| Formula | Symmetry | Theory | Result |
|---|---|---|---|
| Bi2CrSe4Br | C2/m | ML-hybrid DFT (HSE06) | predicted band gap with spin-orbit coupling 1.19 eV |
| FeC4 | Immm | ML-DFT (r2SCAN) | least unscreened plasma energy over polarisations 1.88 eV |
| Y4N3Br | P3m1 | ML-r²SCAN+rVV10 | volume 17.2 Å³/atom |
| Rh2In8Ga | P4/mmm | ML-DFT (r2SCAN) | highest plasma frequency 5.22 eV |